Estimates for ideal, clean interfaces

compound & method & W_sep [J/m^2] \\
\hline
YIr2(110) covered by HfSi2(010) & surrogate r2SCAN+rVV10 & 4.84 \\